Surrogate-model predictions

When Y substituting for Zr and the C-on-O substitution on neighbouring sites in zircon, ZrSiO4 is calculated with ML-predicted HSE06, the E_B (neutral) is 3.08 eV.

We ran ML-HSE06 on a complex of C at a site normally held by Si and substitutional F on the Si site at nearest-neighbour separation in 4H-SiC and found that its charge-conserving binding energy for C_Si(0) + F_Si(+2) → C_Si–F_Si(+2) is 1.06 eV.

We ran estimated HSE06 on the nearest-neighbour pair of substitutional Mg on the Ga site and the Na-on-Zn substitution in crystalline InGaZnO4, with Ga and Zn ordered in rows (remark: shallow levels aren't counted) and found that its position of the 0/-1 level above the VBM is 0.52 eV.

We ran ML-estimated HSE06 on Cl at a P site beside Be at an In site in cubic InP [F-43m] and found that its binding energy of the pair in charge state 0 is 0.72 eV.